Crystal	Functional	Density [g/cm³]
Si0.42La0.35Mg0.23O0.798N0.532 glass	an ML model of a learned potential	4.46